Estimated by a model fitted to DFT

crystal; functional; remark; work of separation [J/m²]
I4₁/amd ZrSiO₄(100) on top of I4̄2d CuGaS₂(101); estimated r2SCAN+rVV10; -; 0.64
Im-3m Ta(100) on I-42m Zr3GeO8(101); estimated r2SCAN+rVV10; this method failed a lab check: work of separation; 2.42